Values estimated by a neural network for possibly hypothetical materials (not calculations)

Calculations on amorphous Si₀.₈Li₀.₂O₀.₄₃₅N₀.₈₄₄ with ML-r2SCAN with HSE06's shift (remark: a learned potential made the glass; this method failed a lab check) yield a predicted Tauc gap of 5.01 eV.

Calculations on amorphous Zn₀.₆₆P₀.₂₁Al₀.₁₁Si₀.₀₂O₀.₄₇₈N₀.₆₀₈ with ML-r2SCAN with HSE06's shift (remark: a learned potential made the glass; this method failed a lab check) yield a predicted Tauc gap of 2.89 eV.

With ML-r2SCAN with HSE06's shift, we obtain for amorphous As₁₇Te₅₂S₃₁ (remark: a learned potential made the glass; this method failed a lab check) a predicted Tauc gap of 0.74 eV.

With ML-r2SCAN with HSE06's shift, we obtain for amorphous P45Na39Ti16 oxide (remark: a learned potential made the glass; this method failed a lab check) a predicted Tauc gap of 4.37 eV.

With ML-r2SCAN with HSE06's shift, we obtain for amorphous Ta38Y32Hf16Si14 oxide (remark: a learned potential made the glass; this method failed a lab check) a predicted Tauc gap of 5.06 eV.

Calculations on amorphous Al₃₅Se₆₅ with ML-r2SCAN with HSE06's shift (remark: a learned potential made the glass; this method failed a lab check) yield a predicted Tauc gap of 2.58 eV.

With ML-r2SCAN with HSE06's shift, we obtain for amorphous Si₂₀Ge₃₀Se₃₀Sn₂₀ (remark: a learned potential made the glass; this method failed a lab check) a predicted Tauc gap of 0.60 eV.

Calculations on amorphous Ga₂₇Sb₁₅Si₁₁S₄₇ with ML-r2SCAN with HSE06's shift (remark: a learned potential made the glass; this method failed a lab check) yield a predicted Tauc gap of 1.16 eV.

With ML-r2SCAN with HSE06's shift, we obtain for amorphous Al80Zr14Fe6 oxide (remark: a learned potential made the glass; this method failed a lab check) a predicted Tauc gap of 4.83 eV.

With ML-r2SCAN with HSE06's shift, we obtain for amorphous 34.3Nb₂O₅-40.9GeO₂-11.7Sc₂O₃-13.1HfO₂ (mol%) (remark: a learned potential made the glass; this method failed a lab check) a predicted Tauc gap of 4.45 eV.

With ML-r2SCAN with HSE06's shift, we obtain for amorphous 77.8SiO₂-8.1Y₂O₃-14.1SrO (mol%) (remark: a learned potential made the glass; this method failed a lab check) a predicted Tauc gap of 6.59 eV.

Calculations on amorphous Y₄₁In₈Se₂₂Si₂₉ with ML-r2SCAN with HSE06's shift (remark: a learned potential made the glass; this method failed a lab check) yield a predicted Tauc gap of 2.20 eV.

With ML-r2SCAN with HSE06's shift, we obtain for amorphous Ge₂₀Sb₁₅Te₆₅ (remark: a learned potential made the glass; this method failed a lab check) a predicted Tauc gap of 0.54 eV.

Calculations on amorphous Hf₀.₅₈Al₀.₄₂O₀.₇₆₈N₀.₆₈₁ with ML-r2SCAN with HSE06's shift (remark: a learned potential made the glass; this method failed a lab check) yield a predicted Tauc gap of 3.61 eV.

Calculations on amorphous Si40Zn30Ga19N11 oxide with ML-r2SCAN with HSE06's shift (remark: a learned potential made the glass; this method failed a lab check) yield a predicted Tauc gap of 4.33 eV.

Calculations on amorphous As₂₇In₃₄Se₃₉ with ML-r2SCAN with HSE06's shift (remark: a learned potential made the glass; this method failed a lab check) yield a predicted Tauc gap of 0.86 eV.

With ML-r2SCAN with HSE06's shift, we obtain for amorphous 96.4SiO₂-3.6B₂O₃ (mol%) (remark: a learned potential made the glass; this method failed a lab check) a predicted Tauc gap of 8.17 eV.

With ML-r2SCAN with HSE06's shift, we obtain for amorphous Hf₀.₈₅Ba₀.₁₅O₁.₁₀₅N₀.₄₉₇ (remark: a learned potential made the glass; this method failed a lab check) a predicted Tauc gap of 3.61 eV.

With ML-r2SCAN with HSE06's shift, we obtain for amorphous Si73Al27 oxynitride with 15% N (remark: a learned potential made the glass; this method failed a lab check) a predicted Tauc gap of 6.03 eV.

With ML-r2SCAN with HSE06's shift, we obtain for amorphous Te₅₃K₂₀S₂₇ (remark: a learned potential made the glass; this method failed a lab check) a predicted Tauc gap of 0.96 eV.

Calculations on amorphous Zr51Ti30Ga19 oxynitride with 30% N with ML-r2SCAN with HSE06's shift (remark: a learned potential made the glass; this method failed a lab check) yield a predicted Tauc gap of 3.29 eV.

With ML-r2SCAN with HSE06's shift, we obtain for amorphous La94Hf6 oxide (remark: a learned potential made the glass; this method failed a lab check) a predicted Tauc gap of 4.91 eV.

With ML-r2SCAN with HSE06's shift, we obtain for amorphous Ga₂₅Ge₂₀S₄₄Se₁₁ (remark: a learned potential made the glass; this method failed a lab check) a predicted Tauc gap of 1.63 eV.

With ML-r2SCAN with HSE06's shift, we obtain for amorphous Se₅₁Nb₄₉ (remark: a learned potential made the glass; this method failed a lab check) a predicted Tauc gap of 2.31 eV.